Rough figures, taken from calculations and perturbed at random

formula & symmetry & system & functional & migration barrier (along [0 1 0]) [eV] \\
\hline
Al2O3 & C2/m & Ar in interstitial configuration in charge state 0, θ-phase & approximate r2SCAN & 0.08 \\